Surrogate-model predictions for real and hypothetical materials (not simulated directly)

Compound; Space group; Method; Conduction spin splitting [meV]
tetragonal SrCe(AsO4)2; I-4m2, #119; ML-r2SCAN+SOC; 13.2